Crystal, Space group, Method, Shear modulus [GPa]
V3O3(OH)3·H2O, P2_12_12_1, ML-r2SCAN+U+rVV10, 50
Ni16 O48 Si15 Sn1, P1, ML-r2SCAN+U+rVV10, 63
Ca1 O4 Sn3, Pm-3m, ML-r2SCAN+rVV10, 30.7
C2 N2 Ta3 Ti1, R-3m, ML-PBEsol, 203